Task: estimate the ML-DFT (r2SCAN) result for Ra₃ZnSb₂O₉ (space group P-3m1).
Answer: hole effective mass mp* 2.5 m0

Task: estimate the ML-DFT (r2SCAN) result for Rb₂LaBiTe₄ (space group P2/m).
Answer: hole effective mass mp* 1.1 m0